Machine-learning estimates for real and hypothetical materials

According to ML-r2SCAN+D3, amorphous As<sub>12</sub>Sb<sub>27</sub>Se<sub>61</sub> (remark: a learned potential made the glass) has an E<sub>form</sub> of -0.12 eV per atom.
According to ML-r2SCAN+rVV10 with HSE06 band edges, La(111) on ZnAl2O4(001) (spinel structure) has an n-type Schottky barrier height of 1.37 eV.
According to ML-r2SCAN+rVV10, a Cr(110) coating on ScPO<sub>4</sub>(100) (remark: this method failed a lab check) has a W<sub>sep</sub> of 1.11 J/m^2.
According to ML-DFT-r2SCAN, CaTeF6 (Fm-3m) has a high-frequency dielectric constant of 2.10.
According to ML-r2SCAN+rVV10, a Pa-3 PdAs<sub>2</sub>(111)/Pnma YAlO<sub>3</sub>(100) junction, coincidence cell 2 (remark: this method failed a lab check) has a W<sub>sep</sub> of 1.10 J/m^2.
According to ML-r2SCAN+rVV10, Fr<sub>2</sub>Y<sub>10</sub>Sb<sub>2</sub>S<sub>23</sub> (Cm, monoclinic) has an effective mass of a hole (m*<sub>h</sub>) of 3.8 m0.
According to ML-DFT-HSE06, BaSr2Sn3S6 (P4/mmm) has a predicted VBM–CBM gap of 0.80 eV.
At the ML-r2SCAN+U+rVV10 level, AgMgVCl<sub>6</sub> (P-31c, trigonal) shows a predicted VBM–CBM gap of 0.96 eV.
At the ML-DFT-r2SCAN level, Ti<sub>2</sub>CuGa<sub>5</sub> (P4/mmm, tetragonal) shows a bulk modulus B<sub>0</sub> of 122 GPa.
According to an ML model of a learned potential, amorphous SiLaO<sub>x</sub>N<sub>y</sub> (Si:La = 75:25, O:N = 84:16) has a mass density of 3.54 g/cm³.
At the ML-r2SCAN+rVV10 with HSE06 band edges level, 1L BiOI supported on Sn(100) (remark: this method failed a lab check) shows an n-type Schottky barrier height of -0.34 eV.
At the ML-r2SCAN+rVV10 with HSE06 band edges level, a CuAu(101) coating on ThO<sub>2</sub>(111) shows an n-type Schottky barrier height of 2.87 eV.
According to ML-DFT-r2SCAN, Zr<sub>4</sub>Nb<sub>3</sub>(100) (P2<sub>1</sub>/m, monoclinic) has a work function φ of 3.36 eV.
According to ML-HSE06 + SOC, the interface of Al<sub>x</sub>Ga<sub>1−x</sub>Sb (x = 0.9375) with Hg<sub>0.25</sub>Zn<sub>0.5</sub>Cd<sub>0.25</sub>Se, strained to InP (001) (remark: this method failed a lab check) has a VBO (Al<sub>0.9375</sub>Ga<sub>0.0625</sub>Sb − Hg<sub>0.25</sub>Zn<sub>0.5</sub>Cd<sub>0.25</sub>Se) of 1.17 eV.
According to ML-DFT-r2SCAN, Y<sub>5</sub>Sn<sub>3</sub> on AlGaAs<sub>2</sub>(110) has a specific interfacial energy of -0.68 J/m^2.
At the ML-r2SCAN with hybrid band edges level, the 1L WS<sub>2</sub>–a-Al<sub>0.5</sub>Si<sub>0.5</sub>O<sub>0.7</sub>N<sub>0.7</sub> interface (remark: a learned potential made the glass; this method failed a lab check) shows a conduction band discontinuity (Al<sub>0.5</sub>Si<sub>0.5</sub>O<sub>0.7</sub>N<sub>0.7</sub> relative to WS<sub>2</sub>) of 1.72 eV.
At the ML-r2SCAN+U level, Tl<sub>2</sub>Ti<sub>3</sub>Br<sub>8</sub> (C2/m, monoclinic) (temperature: 300 K) shows a lattice thermal conductivity κ<sub>pure</sub> of isotopically pure material of 0.65 W/mK.
According to ML-DFT-r2SCAN, ZrNi<sub>2</sub>Si<sub>2</sub> on F-terminated diamond(110) has a specific interfacial energy of -3.19 J/m^2.
According to ML-DFT-r2SCAN, Zr on O-terminated diamond(001) has a specific interfacial energy of -6.50 J/m^2.
At the ML-r2SCAN with HSE06's shift level, amorphous H97Nb3 oxide (remark: a learned potential made the glass; this method failed a lab check) shows a predicted E<sub>g</sub> (Tauc) of 5.00 eV.
According to ML-DFT-r2SCAN, Nb6NiPd (I4/mmm) has a formation energy of -0.06 eV per atom.
At the ML-DFT-r2SCAN level, K<sub>2</sub>MnZrN<sub>4</sub> (I-42m, tetragonal) shows a predicted VBM–CBM gap of 0.00 eV.
At the ML-DFT-r2SCAN level, the (0001) surface of NdH3O3 (P63/m) (remark: 4f levels left out) shows an ionization potential of 5.54 eV.
At the ML-DFT-r2SCAN level, crystalline W3Al on amorphous Al2O3 (remark: a learned potential made the glass; this method failed a lab check) shows an effective gate work function φ<sub>m</sub>,eff of 4.21 eV.
According to ML-r2SCAN+rVV10, 1L BiOI supported on Cd(0001) has a rigid work of separation of 0.34 J/m^2.
According to ML-r2SCAN+rVV10, amorphous Sb73Ge27 (remark: a learned potential made the glass) has a modulus of elasticity in tension of 38.6 GPa.
At the ML-HSE06+D3 level, Ga<sub>4</sub>SnSb<sub>2</sub>S (I-42m, tetragonal) shows a predicted VBM–CBM gap of 0.61 eV.
At the ML-r2SCAN+rVV10 level, In<sub>4</sub>BiSb<sub>3</sub> (P-43m, cubic) shows a formation energy of -0.14 eV per atom.
At the ML-DFT-r2SCAN level, a dilute Ti solute in Zr (P63/mmc) shows a heat of solution ΔH<sub>sol</sub> from the pure element of 0.26 eV.
At the ML-DFT-r2SCAN level, KNa<sub>3</sub>Mg<sub>4</sub>P<sub>4</sub>O<sub>16</sub> (P6<sub>3</sub>, hexagonal) (remark: without LO-TO splitting) shows a maximum zone-center phonon frequency (no LO-TO splitting) of 1162 cm⁻¹.
According to ML-r2SCAN+rVV10, PdICl(100) (P-1, triclinic) has an ionization potential of 6.08 eV.
According to ML-r2SCAN+rVV10, In(101) on B-ended ZrB2(0001) (aluminium diboride structure) (remark: this method failed a lab check) has a W<sub>sep</sub> of 2.57 J/m^2.